# Surrogate-model predictions

## Al<sub>0.6</sub>Si<sub>0.4</sub>O<sub>0.449</sub>N<sub>0.834</sub> glass
ML-r²SCAN+rVV10 results
remark: a learned potential made the glass
energy of formation from the elements: -1.85 eV/atom

## glassy Ni<sub>68</sub>B<sub>32</sub>
ML-r²SCAN results
remark: a learned potential made the glass
energy of formation from the elements: -0.16 eV/atom

## amorphous Ge53Sn6Se22Te19
ML-r²SCAN+rVV10 results
remark: a learned potential made the glass
energy of formation from the elements: -0.01 eV/atom

## amorphous Si97Al3 oxynitride with 22% N
ML-r²SCAN+rVV10 results
remark: a learned potential made the glass
energy of formation from the elements: -2.46 eV/atom

## Si<sub>29</sub>H<sub>40</sub>Co<sub>21</sub>N<sub>10</sub> glass (2.464 g/cc)
ML-r²SCAN+rVV10 results
remark: a learned potential made the glass
energy of formation from the elements: -0.11 eV/atom

## amorphous Si61P22Ca17 oxide
ML-r²SCAN+rVV10 results
remark: a learned potential made the glass
energy of formation from the elements: -2.90 eV/atom

## 93.6HfO<sub>2</sub>–3.2Sc<sub>2</sub>O<sub>3</sub>–3.2La<sub>2</sub>O<sub>3</sub> glass (mol%)
ML-r²SCAN+rVV10 results
remark: a learned potential made the glass
energy of formation from the elements: -3.75 eV/atom

## amorphous As13Sn12Se75
ML-r²SCAN+rVV10 results
remark: a learned potential made the glass
energy of formation from the elements: -0.08 eV/atom

## Ga<sub>16</sub>Ta<sub>26</sub>S<sub>39</sub>Ti<sub>19</sub> glass
ML-r²SCAN+rVV10 results
remark: a learned potential made the glass
energy of formation from the elements: -0.78 eV/atom

## 78HfO<sub>2</sub>–17MgO–5ZrO<sub>2</sub> glass (mol%)
ML-r²SCAN+rVV10 results
remark: a learned potential made the glass
energy of formation from the elements: -3.64 eV/atom

## C<sub>52</sub>H<sub>48</sub> glass (2.018 g/cc)
ML-r²SCAN+rVV10 results
remark: a learned potential made the glass
energy of formation from the elements: 0.15 eV/atom

## Si<sub>0.41</sub>Ca<sub>0.37</sub>Y<sub>0.22</sub>O<sub>0.652</sub>N<sub>0.578</sub> glass
ML-r²SCAN+rVV10 results
remark: a learned potential made the glass
energy of formation from the elements: -2.43 eV/atom

## glassy Fe<sub>74</sub>P<sub>15</sub>Ta<sub>11</sub>
ML-r²SCAN results
remark: a learned potential made the glass
energy of formation from the elements: -0.07 eV/atom

## amorphous Ca72Zr19La9
ML-r²SCAN results
remark: a learned potential made the glass
energy of formation from the elements: 0.16 eV/atom

## 58SiO<sub>2</sub>-42SnO<sub>2</sub> glass (mol%)
ML-r²SCAN+rVV10 results
remark: a learned potential made the glass
energy of formation from the elements: -2.39 eV/atom

## amorphous Si87Ca13 oxynitride with 41% N
ML-r²SCAN+rVV10 results
remark: a learned potential made the glass
energy of formation from the elements: -2.17 eV/atom

## 62SiO<sub>2</sub>–38PbO glass (mol%)
ML-r²SCAN+rVV10 results
remark: a learned potential made the glass
energy of formation from the elements: -2.49 eV/atom

## amorphous Zn81In19 oxide
ML-r²SCAN+rVV10 results
remark: a learned potential made the glass
energy of formation from the elements: -1.57 eV/atom

## H<sub>45</sub>B<sub>30</sub>Si<sub>25</sub> glass (2.020 g/cc)
ML-r²SCAN+rVV10 results
remark: a learned potential made the glass
energy of formation from the elements: 0.15 eV/atom

## 23.4Al<sub>2</sub>O<sub>3</sub>–39.7ZnO–18.4In<sub>2</sub>O<sub>3</sub>–18.4SnO<sub>2</sub> glass (mol%)
ML-r²SCAN+rVV10 results
remark: a learned potential made the glass
energy of formation from the elements: -2.20 eV/atom

## amorphous Ge9Si17Se61Te13
ML-r²SCAN+rVV10 results
remark: a learned potential made the glass
energy of formation from the elements: -0.24 eV/atom

## Sn<sub>24</sub>Te<sub>53</sub>Se<sub>23</sub> glass
ML-r²SCAN+rVV10 results
remark: a learned potential made the glass
energy of formation from the elements: -0.07 eV/atom

## amorphous La51B49 oxide
ML-r²SCAN+rVV10 results
remark: a learned potential made the glass
energy of formation from the elements: -3.30 eV/atom

## amorphous Hf62Si20Sr18 oxide
ML-r²SCAN+rVV10 results
remark: a learned potential made the glass
energy of formation from the elements: -3.53 eV/atom

## amorphous Zn83Ca9W8 oxide
ML-r²SCAN+rVV10 results
remark: a learned potential made the glass
energy of formation from the elements: -1.80 eV/atom

## 82.4HfO<sub>2</sub>–14.7Al<sub>2</sub>O<sub>3</sub>–2.9Nb<sub>2</sub>O<sub>5</sub> glass (mol%)
ML-r²SCAN+rVV10 results
remark: a learned potential made the glass
energy of formation from the elements: -3.57 eV/atom

## Nb<sub>23</sub>Si<sub>33</sub>Se<sub>44</sub> glass
ML-r²SCAN+rVV10 results
remark: a learned potential made the glass
energy of formation from the elements: -0.43 eV/atom

## 76.5SiO<sub>2</sub>–16B<sub>2</sub>O<sub>3</sub>–7.4P<sub>2</sub>O<sub>5</sub> glass (mol%)
ML-r²SCAN+rVV10 results
remark: a learned potential made the glass
energy of formation from the elements: -2.77 eV/atom

## Sb<sub>19</sub>Ge<sub>8</sub>Te<sub>73</sub> glass
ML-r²SCAN+rVV10 results
remark: a learned potential made the glass
energy of formation from the elements: 0.05 eV/atom

## 66SiO<sub>2</sub>-34ZrO<sub>2</sub> glass (mol%)
ML-r²SCAN+rVV10 results
remark: a learned potential made the glass
energy of formation from the elements: -3.17 eV/atom

## H<sub>33</sub>B<sub>27</sub>N<sub>26</sub>C<sub>14</sub> glass (2.002 g/cc)
ML-r²SCAN+rVV10 results
remark: a learned potential made the glass
energy of formation from the elements: -0.46 eV/atom

## 56.9La<sub>2</sub>O<sub>3</sub>–26TiO<sub>2</sub>–5.7Ta<sub>2</sub>O<sub>5</sub>–11.4SiO<sub>2</sub> glass (mol%)
ML-r²SCAN+rVV10 results
remark: a learned potential made the glass
energy of formation from the elements: -3.63 eV/atom